the junction between Ba0.5Pb0.5Hf0.75Sn0.25O3 and BiIn0.5Y0.5O3 (substrate: LaYO3(001)) was studied in an ML model of a dielectric-dependent hybrid with spin–orbit coupling (remark: this method failed a lab check), where its CBO (BiIn0.5Y0.5O3 − Ba0.5Pb0.5Hf0.75Sn0.25O3) equals -0.31 eV.
Within ML-r2SCAN+rVV10 with HSE06 band edges, a vanadium nitride (100)/ScNiSb(110) Schottky contact (remark: this method failed a lab check) is found to have an electron barrier height of 0.33 eV.